Estimates, from a fitted model

# ML-estimated thermal conductivity [W/(m K)]; ML-estimated atomic volume [Å³/atom]
Cs9Ca3Ge2F23 | 0.67 20.3
Li₃Cd₄SnAs₅ (lithium cadmium tin arsenide) | 2.13 22.2
Yb₂Ti₂S₇ (ytterbium titanium sulfide) | 1.07 20.1
Br1 F4 Mn1 O2 | 1.46 14.06
Eu2Ho4SiO10 | 2.30 14.01
Li9Tl3V3BiO15 | 1.27 13.28
Gd₂DyScO₆ (gadolinium dysprosium scandium oxide) | 2.04 13.57
Fe4 O8 Si1 | 5.6 11.05
Cu₀.₇₅Ag₀.₁₇Na₀.₀₃InTe₂ | 1.67 30.3
Cd0.89Mg0.11Te | 2.02 33.3
monoclinic Al₀.₀₆Ga₁.₉₄O₃ (aluminum gallium oxide) (C2/m) | 11.3 10.41
BaHgSnSe₄ (barium mercury tin selenide) | 0.52 31.1
Ga1 La3 O1 Se5 | 1.18 24.3
ZnNd₂O₄ (zinc neodymium oxide) | 2.83 14.39
TlCoS₂ (thallium cobalt sulfide) | 2.40 19.85
Ru₀.₄Ir₀.₆Se₂ (ruthenium iridium selenide) | 4.29 18.50